Task: estimate the ML-r²SCAN result for Mg2ZrAu3 [P2/m, #10].
Answer: universal anisotropy index (5G_V/GR + KV/KR − 6) 1.72

Q: What does ML-r²SCAN give for Mg3Sc3Cu5Pd8 [C2/m, #12]?
A: The universal anisotropy index (5G_V/GR + KV/KR − 6) is 1.13.

Task: estimate the ML-r²SCAN result for SrLaPd2Ir2 [P-3m1, #164].
Answer: universal anisotropy index (5G_V/GR + KV/KR − 6) 1.04

Task: estimate the ML-r²SCAN+U result for BaDy2CoO5 [Pnma, #62].
Answer: universal anisotropy index (5G_V/GR + KV/KR − 6) 0.29

Q: What does ML-r²SCAN give for RbNa2BN2 [I4/mmm, #139]?
A: The universal anisotropy index (5G_V/GR + KV/KR − 6) is 3.6.

Q: What does ML-r²SCAN+rVV10 give for Si3Zn2As [P-6m2, #187]?
A: The universal anisotropy index (5G_V/GR + KV/KR − 6) is 1.08.

Q: What does ML-r²SCAN give for BaNi3Ag2 [P1]?
A: The universal anisotropy index (5G_V/GR + KV/KR − 6) is 0.76.

Task: estimate the ML-r²SCAN result for Zr4CoGa3 [P4/mmm].
Answer: universal anisotropy index (5G_V/GR + KV/KR − 6) 1.41

Task: estimate the ML-r²SCAN+rVV10 result for La3Y9Sb4Te8 [I4/mmm, #139].
Answer: universal anisotropy index (5G_V/GR + KV/KR − 6) 1.82

Task: estimate the ML-r²SCAN+rVV10 result for RbYCdTe3 [P1, #1].
Answer: universal anisotropy index (5G_V/GR + KV/KR − 6) 1.15

Q: What does ML-r²SCAN give for Ba2PdSnO6 [P21/c]?
A: The universal anisotropy index (5G_V/GR + KV/KR − 6) is 0.128.

Task: estimate the ML-r²SCAN+rVV10 result for BaMgTe2 [R-3m, #166].
Answer: universal anisotropy index (5G_V/GR + KV/KR − 6) 0.91

Q: What does ML-r²SCAN give for Ba3Pd2Au4Zn2 [P-3m1, #164]?
A: The universal anisotropy index (5G_V/GR + KV/KR − 6) is 0.49.

Task: estimate the ML-r²SCAN result for Ti28Al8Co35Cu4 [I-4].
Answer: universal anisotropy index (5G_V/GR + KV/KR − 6) 0.079

Task: estimate the ML-r²SCAN result for Sr3PtBi [P21/m, #11].
Answer: universal anisotropy index (5G_V/GR + KV/KR − 6) 0.82

Task: estimate the ML-r²SCAN result for K2GaGeW4C20 [C2].
Answer: universal anisotropy index (5G_V/GR + KV/KR − 6) 12.6